Estimates from a network trained on simulations for real and hypothetical materials (not first-principles results).

We ran ML-r2SCAN on a (112) slab of CrV4W (Cmmm) and found that its work function Φ is 4.52 eV.
When a (102) slab of GaNaSe4Zn2 (I-42m) is calculated with ML-r2SCAN, the specific surface energy is 0.36 J/m².
When Cs2PtC2(10-10) covered by PtSe2(0001) is calculated with ML-r2SCAN+rVV10 (remark: this method failed a lab check), the work of separation (WoS) is 0.37 J/m².
When crystalline Co3Be on amorphous HfO2 with 2 O/nm² between them is calculated with ML-r2SCAN (remark: a learned potential made the glass), the unrelaxed work of separation is 2.53 J/m².
We ran ML-HSE06 on BaP2Zn2 (P-3m1) and found that its estimated band-gap energy is 1.00 eV.
When an AuCu/GaN(0001) Schottky junction is calculated with ML-r2SCAN, the specific interface energy γi is 1.37 J/m².
We ran an ML model of a dielectric-dependent hybrid+SOC on the β-Al0.5Ga1.5O3/β-Al1.5In0.5O3 interface, strained to β-Al1.25In0.5Ga0.25O3 (010) (remark: this method failed a lab check) and found that its ΔEv (first layer relative to the second layer) is 0.35 eV.
When Sb30Ge14Si42S14 glass is calculated with an ML model of a learned potential, the density is 4.33 g/cm3.
We ran ML-r2SCAN on Tl2P2O7 (P21/c) and found that its high-frequency dielectric constant is 3.17.
We ran ML-HSE06 on Eu2Li3N4Nb (C2/c) and found that its high-frequency dielectric constant is 6.25.
We ran ML-r2SCAN on KBa5Hf5NbO18 (Pmmm) and found that its high-frequency dielectric constant is 4.49.
We ran ML-HSE06+D3 on BrCd6HS6 (Pmc2_1) and found that its estimated band-gap energy is 2.37 eV.